Properties predicted by machine learning for possibly hypothetical materials (not simulated directly):

Calculations on PaMnNi (space group Imma, #74) with ML-r²SCAN yield a rigidity modulus of 54 GPa. Calculations on RbLaTiO4 (space group P4/nmm) with ML-r²SCAN (remark: without LO-TO splitting) yield a highest Γ-point phonon frequency of 809 cm⁻¹. Calculations on Fe3Ga2Te2 (space group C2/m) with ML-r²SCAN+rVV10 yield a rigidity modulus of 22 GPa. With ML-r²SCAN, we obtain for Sr₂Ir₁₂Si₇ (space group P3̄, #147) an ω_p of 2.2 eV. With ML-r²SCAN, we obtain for the (0001) surface of La24Zn3In4Co5Ni2 (space group P3) an E_surf of 0.8 J m⁻². With ML-RPBE, we obtain for the Na₅Hg₂ (010) surface (space group Ibam, #72) a RPBE ΔE_ads(*O) of -0.4 eV. With ML-r²SCAN+rVV10 with HSE06 band edges, we obtain for ScAuSn(110) [F4̄3m] with an AcH₂(111) [Fm3̄m] overlayer (remark: this method failed a lab check) a φ_Bn of 0.2 eV. Calculations on P42/mnm SnO2(100) on R-3m RbDyO2(0001) with ML-r²SCAN+rVV10 with HSE06 band edges (remark: 4f levels left out) yield a ΔE_v (SnO₂ relative to RbDyO₂) of -2.6 eV.